Surrogate-model predictions

monoclinic ZrO2, Ti replacing a Zr atom beside substitutional C on the Zr sublattice
functional: ML-predicted HSE06
remark: shallow levels aren't counted
+3/+2 thermodynamic level (from VBM): 0.39 eV